## cubic Mg4B6O13 [I-43m, #217]
ML-r²SCAN results
remark: without LO-TO splitting
top optical phonon: 1116 cm-1

## CsTaAl2O6 [Pmn21]
ML-r²SCAN results
remark: without LO-TO splitting
top optical phonon: 995 cm-1

## KLaTe4 [P3121]
ML-r2SCAN+rVV10 results
remark: without LO-TO splitting
top optical phonon: 165 cm-1

## tetragonal InCrO4 (indium chromium oxide) [I41/a, #88]
ML-r2SCAN+U results
remark: without LO-TO splitting
top optical phonon: 851 cm-1